Pm-3m NiAl(111) on Fd-3m Si(110), fit 3; ML-r²SCAN+rVV10 (remark: this method failed a lab check); work of separation per unit area: 3.3 J m⁻²
Ti(0001)/Ti-terminated Ti₅Si₃(0001) (Mn5Si3 type) interface; ML-r²SCAN+rVV10 (remark: this method failed a lab check); interface separation energy: 3.8 J m⁻²
Ta2CoB2 (Immm); ML-r2SCAN meta-GGA; estimated bandgap: 0.0 eV
InSb/Hg0.4375Cd0.5625Te on Hg0.375Mg0.625Te(001); ML-HSE06 + spin-orbit coupling (remark: this method failed a lab check); valence band offset ΔEv (positive if lower in Hg₀.₄₃₇₅Cd₀.₅₆₂₅Te): 0.4 eV
Fm-3m Co₂MnSn(110)/F-43m BAs(111)B interface, fit 2; ML-r²SCAN+rVV10 with HSE06 band edges (remark: this method failed a lab check); electron Schottky barrier: 1.3 eV
amorphous Ga33Si4Te63; ML-HSE06 hybrid DFT (remark: a learned potential made the glass); estimated energy gap excluding band tails: 1.6 eV
(001)-oriented NaSr₅GdMg₅O₁₂ surface (P2₁/m, #11), from the bulk band edges; ML-HSE06 hybrid DFT; E_vac − E_VBM: 4.7 eV
Ag(111)/NaCl(001) (rock salt type) interface; ML-r²SCAN+rVV10 (remark: this method failed a lab check); interface separation energy: 0.4 J m⁻²
ErScSe₃ (P2₁/m, #11); ML-DD-r²SCANH with spin-orbit coupling (remark: 4f levels left out); estimated bandgap: 1.8 eV
Si(111)/PdSn₄ interface, with Ir segregation; ML-r2SCAN meta-GGA; interfacial energy: 0.2 J m⁻²
interface of GaAs with Mg₀.₉₃₇₅Cd₀.₀₆₂₅S (substrate: GaAs(001)); ML-HSE06 + spin-orbit coupling (remark: this method failed a lab check); valence band offset ΔEv (positive if lower in Cd₀.₀₆₂₅Mg₀.₉₃₇₅S): 2.4 eV
BeIr₂S₄ (Fd-3m, #227); ML-HSE06 hybrid DFT; optical permittivity ε_opt: 9
non-crystalline Al–Ti–Si–O (14.7 at.% Al, 14.7 at.% Ti, 6.4 at.% Si and 64.2 at.% O); ML-r2SCAN meta-GGA (remark: a learned potential made the glass); estimated band gap (tail states included): 3.0 eV
RaMnH₉ (P6₃/mmc, #194); ML-r2SCAN meta-GGA; shear modulus μ: 19 GPa
Im-3m Nb(100) on P-6m2 NbN(10-10); ML-r²SCAN+rVV10 (remark: this method failed a lab check); work of separation per unit area: 3.8 J m⁻²
V(110)/La₂O₃(0001) (A-type sesquioxide type) interface; ML-r²SCAN+rVV10 (remark: this method failed a lab check); interface separation energy: 2.0 J m⁻²
(001)-oriented PbAu₂SiSe₄ surface (I222, #23), from the bulk band edges; ML-HSE06 hybrid DFT; E_vac − E_VBM: 5.4 eV
Co(0001) on IrSi(010) (MnP structure); ML-r²SCAN+rVV10 (remark: this method failed a lab check); interface separation energy: 4.1 J m⁻²
C₁₈H₁₂MnN₂O₄ (P-1, #2); ML-r²SCAN and r²SCAN+rVV10; static εr: 4.5
TaCoIrZr (Pmmm, #47); ML-r2SCAN meta-GGA; plasma frequency: 4.3 eV
SrLaSi₂Ir₂ (R3m, #160); ML-r²SCAN+rVV10; formation energy from the elements: -0.9 eV per atom
Li4AlV2CrS8 (Pmn21); ML-r2SCAN meta-GGA; r2SCAN electronic dielectric constant: 6.8
SrMn₂ZnSi₄O₁₂ (P-1, #2), for T = 300 K; ML-r2SCAN meta-GGA; isotope-pure lattice thermal conductivity (LTC): 2.8 W/(m·K)
Tl(0001)/single-layer MoSi₂N₄ junction; ML-r²SCAN+rVV10 with HSE06 band edges (remark: this method failed a lab check); electron Schottky barrier: 0.0 eV